Estimates, from a fitted model

Table. ML-estimated formation enthalpy per atom [eV/atom].
VSbSO7: -1.8
ZrC2: -0.48
GeF3: -2.4
CuH6MoO7 [Cc]: -1.2
HfAl1.08Zn1.92: -0.41
Cs3InSb2: -0.54
Ni7Ru [I4/mmm]: 0.02
RbHCl2: -1.5
ScClO: -3.3
TlCu3Te2: -0.16
Mg5BaO6: -3.0
TiOs3: -0.24
GdPd5: -0.50
Yb13Lu3O24: -3.8
NaH2IO [Pm-3m]: -1.2
Ga(AgTe)2: -0.25
Bi0.98B0.02O1.01: -1.1
BTe2: 0.07
Ga2Co0.31Zn0.69O4: -2.1
La3Hg3Br2: -1.1
Se4Br2O15: -0.44
ZnSn2: -0.03
SeI4: 0.03
CaSeO3 [P21/m]: -2.1
BaTb2H4Cl2O5: -2.5
Cs3PbI4Cl7: -1.3
Cs2NaYbCl6: -2.5
SrSi2Ir: -0.74
OsO3: -1.0
Li2ZnSe2: -1.2
TiH4: -0.17
MgCl4: -1.4